Rough figures, taken from calculations and perturbed at random

{"compound": "diamond-cubic Ge", "space_group": "Fd-3m", "system": "In on Ge's site next to In on Ge's site", "method": "approximate HSE06", "trap level E_t − E_v (-1/-2) [eV]": 0.91}
{"compound": "AlN", "space_group": "P63mc", "system": "P migration by the vacancy mechanism, wurtzite, on N's site, paired with a vacancy of N, charge +1", "method": "approximate r2SCAN", "E_m in the (0 0 1) plane [eV]": 5.24}
{"compound": "CaF2", "space_group": "Fm-3m", "system": "Cl diffusing interstitially, fluorite-type, q = -1", "method": "approximate r2SCAN", "remark": "In r2SCAN a form with the displaced host atom further from the guest, or the host further rearranged, lies up to 0.5 eV below the lowest compact form; The lowest form's or the saddle's largest moves, in the smaller cell and then in HSE06, add up to over 0.8 Å, so HSE06's value is less sure", "3D migration barrier [eV]": 0.69}
{"compound": "diamond cubic Si", "space_group": "Fd-3m", "system": "defect pair of a substitutional P dopant and a substitutional Bi dopant", "method": "approximate HSE06", "binding energy of the complex for E_F at midgap (positive = bound) [eV]": -0.38}
{"compound": "monoclinic ZrO2", "system": "defect pair of a Ga-for-Zr substitution and an Al-for-Zr substitution", "method": "approximate HSE06", "remark": "the host may rearrange around Al_Zr–Ga_Zr(+2); the host may rearrange around Al_Zr–Ga_Zr(+1)", "trap level E_t − E_v (+2/+1) [eV]": 0.87}
{"compound": "4H-SiC", "space_group": "P63mc", "system": "B on Si's site next to O on C's site", "method": "approximate HSE06", "binding energy of the complex for neutral defects (positive = bound) [eV]": 3.75}
{"compound": "InGaZnO4", "space_group": "P2/m", "system": "Zn on Ga's site next to a vacancy of In, an ordered alloy", "method": "approximate HSE06", "remark": "Zn_Ga–v_In(0) can rearrange into a lower defect; the host may rearrange around Zn_Ga–v_In(0); Zn_Ga–v_In can rearrange into a lower defect; the host may rearrange around v_In(0)", "binding energy of the complex for Zn_Ga^{0} + V_In^{0} ⇌ (Zn_Ga–V_In)^{0} (positive = bound) [eV]": 0.46}
{"compound": "AlAs", "space_group": "F-43m", "system": "In diffusing interstitially, zinc-blende, q = +1", "method": "approximate HSE06", "3D migration barrier [eV]": 0.78}
{"compound": "SrTiO3", "space_group": "I4/mcm", "system": "Br diffusing interstitially, tetragonal, q = +1", "method": "approximate r2SCAN", "remark": "The lowest form's or the saddle's largest moves, in the smaller cell and then in HSE06, add up to over 0.8 Å, so HSE06's value is less sure", "3D migration barrier [eV]": 0.86}
{"compound": "wurtzite GaN", "space_group": "P63mc", "system": "defect pair of a Ga-site vacancy and a Be-for-Ga substitution", "method": "approximate HSE06", "remark": "Be_Ga–v_Ga(-4) may not be converged; Be_Ga–v_Ga can rearrange into a lower defect", "trap level E_t − E_v (-3/-4) [eV]": 2.85}
{"compound": "monoclinic Ga2O3", "system": "defect pair of the Li interstitial and a Ca-for-Ga substitution", "method": "approximate HSE06", "binding energy of the complex for Ca_Ga^{0} + Li_i^{+1} ⇌ (Ca_Ga–Li_i)^{+1} (positive = bound) [eV]": 0.48}
{"compound": "WSe2", "space_group": "P63/mmc", "system": "diffusion of Se-site S via Se vacancies, bulk 2H, q = 0", "method": "approximate r2SCAN", "E_m in the (0 0 1) plane [eV]": 3.02}
{"compound": "ordered Hf0.5Zr0.5O2", "space_group": "Pc", "system": "Fe diffusing interstitially, ordered ferroelectric, q = +3, unpaired electrons: 1", "method": "approximate r2SCAN", "remark": "If the spin changes on the way, to 3 unpaired electrons, the barrier in r2SCAN in the smaller cell could be as low as 2.37 eV; If the spin changes on the way, to 5 unpaired electrons, the barrier in r2SCAN could be as low as 2.23 eV; If the spin changes on the way, to 5 unpaired electrons, the barrier in HSE06 could be as low as 2.06 eV", "ΔE_m ([1 0 0] direction) [eV]": 2.72}
{"compound": "rutile GeO2", "system": "defect pair of a Sb-for-Ge substitution and a Sb-for-Ge substitution", "method": "approximate HSE06", "binding energy of the complex for neutral defects (positive = bound) [eV]": -0.7}
{"compound": "monoclinic HfO2", "space_group": "P21/c", "system": "defect pair of an O-site vacancy and a Hf-site vacancy", "method": "approximate HSE06", "remark": "v_Hf(-4) may not be converged", "binding energy of the complex for V_Hf^{-4} + V_O^{+1} ⇌ (V_Hf–V_O)^{-3} (positive = bound) [eV]": 1.99}
{"compound": "HfSiO4", "space_group": "I41/amd", "system": "defect pair of the H interstitial and an O-site vacancy", "method": "approximate HSE06", "trap level E_t − E_v (-2/-3) [eV]": 6.54}
{"compound": "TaN", "space_group": "P-6m2", "system": "C diffusing interstitially, WC-type", "method": "approximate r2SCAN", "3D migration barrier [eV]": 2.5}
{"compound": "Ag", "space_group": "Fm-3m", "system": "Pd migration by the vacancy mechanism, fcc, on Ag's site, paired with a vacancy of Ag", "method": "approximate r2SCAN", "3D migration barrier [eV]": 1.23}
{"compound": "Cu2O", "space_group": "Pn-3m", "system": "Na on Cu's site next to Zn on Cu's site", "method": "approximate HSE06", "trap level E_t − E_v (+1/0) [eV]": 1.77}
{"compound": "Y2O3", "space_group": "Ia-3", "system": "diffusion of O-site F via O vacancies, bixbyite, q = +3", "method": "approximate r2SCAN", "remark": "The guest and the vacancy have formal charges of one sign, so they may repel, and be kept together only by the definition", "3D migration barrier [eV]": 1.35}
{"compound": "zinc blende ZnSe", "space_group": "F-43m", "system": "defect pair of a Zn-site vacancy and an Al-for-Zn substitution", "method": "approximate HSE06", "binding energy of the complex for Al_Zn^{+1} + V_Zn^{-2} ⇌ (Al_Zn–V_Zn)^{-1} (positive = bound) [eV]": 0.95}
{"compound": "SnO", "space_group": "P4/nmm", "system": "Ta diffusing interstitially, tetragonal, q = +2, unpaired electrons: 1", "method": "approximate r2SCAN", "remark": "r2SCAN's barrier changed by +0.33 eV from the smaller supercell to the larger, so it may not be converged in the cell's size; In r2SCAN a form with the displaced host atom further from the guest, or the host further rearranged, lies up to 0.5 eV below the lowest compact form", "E_m in the (0 0 1) plane [eV]": 2.26}
{"compound": "θ-Al2O3", "system": "defect pair of an Al-site vacancy and a N-for-O substitution", "method": "approximate HSE06", "remark": "N_O–v_Al can rearrange into a lower defect; v_Al(-3) may not be converged", "binding energy of the complex for E_F at midgap (positive = bound) [eV]": -0.07}
{"compound": "zinc-blende GaAs", "space_group": "F-43m", "system": "N on As's site next to Se on As's site", "method": "approximate HSE06", "binding energy of the complex for E_F at midgap (positive = bound) [eV]": -0.04}
{"compound": "ordered Si0.5Ge0.5", "space_group": "F-43m", "system": "Ni diffusing interstitially, ordered zinc-blende, q = 0", "method": "approximate r2SCAN", "3D migration barrier [eV]": 0.51}
{"compound": "alpha-quartz SiO2", "space_group": "P3221", "system": "Hf on Si's site next to S on O's site", "method": "approximate HSE06", "remark": "the host may rearrange around Hf_Si–S_O(+2); S_O(+2) may not be converged; the host may rearrange around S_O(+2)", "binding energy of the complex for Hf_Si^{0} + S_O^{+2} ⇌ (Hf_Si–S_O)^{+2} (positive = bound) [eV]": 1.75}
{"compound": "2H-MoS2", "space_group": "P63/mmc", "system": "defect pair of a Mo-site vacancy and a Nb-for-Mo substitution", "method": "approximate HSE06", "trap level E_t − E_v (-1/-2) [eV]": 0.86}
{"compound": "zincite (ZnO)", "system": "defect pair of a Li-for-Zn substitution and a F-for-O substitution", "method": "approximate HSE06", "remark": "Li_Zn probably holds its hole too weakly here", "binding energy of the complex for F_O^{+1} + Li_Zn^{-1} ⇌ (F_O–Li_Zn)^{0} (positive = bound) [eV]": 0.63}
{"compound": "cubic Sc2O3", "system": "defect pair of an O-site vacancy and an O-site vacancy", "method": "approximate HSE06", "trap level E_t − E_v (+4/+3) [eV]": 2.64}
{"compound": "sinoite (Si2N2O)", "system": "defect pair of a C-for-N substitution and a C-for-N substitution", "method": "approximate HSE06", "binding energy of the complex for C_N^{0} + C_N^{0} ⇌ (C_N–C_N)^{0} (positive = bound) [eV]": -0.16}
{"compound": "cubic ZnS", "system": "defect pair of the H interstitial and a Na-for-Zn substitution", "method": "approximate HSE06", "binding energy of the complex for neutral defects (positive = bound) [eV]": 3.8}
{"compound": "β-Si3N4", "system": "Si-site vacancy", "method": "approximate HSE06", "remark": "v_Si can rearrange into a lower defect", "trap level E_t − E_v (-2/-3) [eV]": 3.21}